Estimates, from a fitted model

For each compound: ML-estimated band gap energy [eV]; ML-estimated bulk modulus [GPa]; ML-estimated rigidity modulus [gigapascals]; ML-estimated zero-frequency dielectric constant
CrSiO3, 2.95 102 63 7.9
I2Ir, 1.72 25.2 13.6 8
CoZn4As4, 0.82 75 39.8 18
Cs0.45Rb2.55Sb2Br9, 2.48 12.7 6.9 14
Li2Mg2W3O12, 4.39 75 39.3 8
RbCrS2, 1.81 61 36.1 10
Cs2SnBr1.07Cl4.93, 4.15 10.6 5.8 6.4
LiZnP0.25V0.75S4, 1.83 34.7 16.3 8
In4HgP4S, 1.11 64 28.8 14
Cs9Bi13Se24, 0.82 28.4 15.3 43
CoNiTeO6, 1.41 170 73 12
SrTl2SiN4, 1.73 95 44.5 18
KTl(SeO4)2, 3.15 27.2 14.9 9
Se0.2O0.8, 4.05 10.4 7.4 4.8
Cs2PdBr4, 1.95 10.6 5.1 4.7
Ni0.94Pt0.06O, 3.55 195 88 12